{"formula": "LaRh2/Si (110) interface", "xc": "ML-r2SCAN with HSE06 band edges", "remark": "this method failed a lab check", "electron barrier [eV]": 0.6}
{"formula": "Al5Nb3O12", "sg": "P63/mmc", "case": "at 300 K", "xc": "ML-r2SCAN+U", "isotopically pure lattice thermal conductivity [W/(m K)]": 22}
{"formula": "CaLaNi2", "sg": "R3m", "case": "(11-20) surface", "xc": "ML-r2SCAN", "adsorption energy of S by r2SCAN [eV]": -3.3}
{"formula": "P-3m1 SnS2 (0001)/I-42d AgGaTe2 (103) stack", "xc": "ML-r2SCAN+rVV10 with HSE06 band edges", "valence offset (film less substrate) [eV]": -1.8}
{"formula": "BaIn4Te7", "sg": "Pmn21", "case": "(001) surface", "xc": "ML-r2SCAN", "surface energy [J/m²]": 0.3}
{"formula": "glassy SiO2/Bi2O3-doped TeO2 (17.6 mol% SiO2 and 3.6 mol% Bi2O3)", "xc": "ML-r2SCAN+rVV10", "remark": "a learned potential made the glass", "density [g/cm³]": 5.4}
{"formula": "Cs2N2O4", "sg": "P21/c", "xc": "ML-r2SCAN", "static dielectric constant": 6.0}
{"formula": "K2Th2Cr2Te5", "sg": "R-3m", "xc": "ML-r2SCAN+rVV10", "estimated band gap [eV]": 0.0}
{"formula": "ScCo4Pt3", "sg": "Amm2", "xc": "ML-r2SCAN", "shear modulus [GPa]": 72}
{"formula": "Ca2Zn4As2P4O21", "sg": "Imma", "xc": "ML-HSE06", "estimated band gap [eV]": 4.9}
{"formula": "R-3m PtTe(0001) on Pn-3m Ag2O(110)", "xc": "ML-r2SCAN+rVV10", "remark": "this method failed a lab check", "work of separation [J/m²]": 0.9}
{"formula": "BNBr2", "sg": "I4/mmm", "xc": "ML-r2SCAN+U+rVV10", "remark": "without LO-TO splitting", "highest zone-center phonon [cm⁻¹]": 1741}
{"formula": "Ba2ZnAsP(100)", "sg": "Pmmn", "xc": "ML-RPBE", "adsorption energy of H by RPBE [eV]": 0.2}
{"formula": "AgNO3", "sg": "R3c", "case": "Tb dopant on an Ag site", "xc": "ML-r2SCAN with HSE06 band edges", "remark": "further charges may be stable; 4f levels left out", "transition level above valence band (+1/0) [eV]": 2.5}
{"formula": "Zn", "sg": "Fm-3m", "case": "(311) surface", "xc": "ML-PBEsol", "work function [eV]": 4.3}
{"formula": "Li2PaAsO6", "sg": "R-3", "xc": "ML-HSE06", "estimated band gap [eV]": 4.7}
{"formula": "MoNi3/AlSb (001) interface", "xc": "ML-r2SCAN", "interface energy [J/m²]": 0.5}
{"formula": "In0.5625Al0.1875Ga0.25As0.625P0.375/CdS0.8125Te0.1875 on InP(110)", "xc": "ML-HSE06 + SOC", "remark": "this method failed a lab check", "hole barrier from the first layer into the second [eV]": 0.6}
{"formula": "AcMgGe2Br2F7", "sg": "C2/c", "xc": "ML-r2SCAN", "shear modulus [GPa]": 16}
{"formula": "β-AlScxGa1−xO3 (x = 0.25)/β-(AlxGa1−x)2O3 (x = 0.25) heterostructure on β-Al0.25In0.25Ga1.5O3(001)", "xc": "an ML model of a dielectric-dependent hybrid + SOC", "remark": "this method failed a lab check", "electron barrier from the first layer into the second [eV]": -0.7}
{"formula": "La4ScTe2Se", "sg": "P2/m", "xc": "ML-HSE06", "estimated band gap [eV]": 0.0}
{"formula": "Rb2SnAs2", "sg": "Ibam", "case": "temperature: 300", "xc": "ML-r2SCAN", "mean lattice thermal conductivity with one isotope of each element at 300 K by the Boltzmann equation in r2SCAN [W/(m K)]": 0.8}
{"formula": "NaCdAlF6", "sg": "Pnma", "xc": "ML-r2SCAN", "formation energy [eV per atom]": -3.2}
{"formula": "Zn8B12O25", "sg": "Cm", "case": "Ni dopant on a B site", "xc": "ML-HSE06", "remark": "further charges may be stable", "transition level above valence band (0/-1) [eV]": 1.3}
{"formula": "LiAlSe2O8", "sg": "C2/c", "xc": "ML-r2SCAN", "hole mass [m_e]": 4}
{"formula": "Cs2LiInAs2", "sg": "Cmce", "xc": "ML-r2SCAN+rVV10", "shear modulus [GPa]": 14}
{"formula": "La4CoZn(100)", "sg": "P21/m", "xc": "ML-RPBE", "adsorption energy of CO by RPBE [eV]": -2.0}
{"formula": "Immm Li2PdO2 (001) deposited on Fm-3m MnS (100)", "xc": "ML-r2SCAN+rVV10", "remark": "this method failed a lab check", "work of separation [J/m²]": 0.9}
{"formula": "Sr10(PO4)6S", "sg": "P-3", "xc": "ML-r2SCAN", "hole mass [m_e]": 21}
{"formula": "LaBeFeTiO6", "sg": "Pc", "xc": "ML-r2SCAN+U", "hole mass [m_e]": 7}
{"formula": "monolayer GeSe on a ZrSiS electrode", "xc": "ML-r2SCAN+rVV10", "unrelaxed work of separation [J/m²]": 0.4}
{"formula": "BiMgTaO6", "sg": "P42nm", "case": "Mg-on-Ta antisite", "xc": "ML-HSE06", "remark": "further charges may be stable", "transition level above valence band (0/-1) [eV]": 1.0}